Within ML-r2SCAN+U and HSE06, Ca9FeO10 in #47 is found to have an intensity of the strongest infrared line of 2691 km/mol.
Within ML-r2SCAN+U and HSE06, V(BF4)F in #15 is found to have an intensity of the strongest infrared line of 956 km/mol.
Within ML-r2SCAN+rVV10 and r2SCAN, AuF in #141 is found to have an intensity of the strongest infrared line of 139 km/mol.
Within ML-r2SCAN+U and HSE06, Lu5Cu3Pd2S8O12 in #18 is found to have an intensity of the strongest infrared line of 2572 km/mol.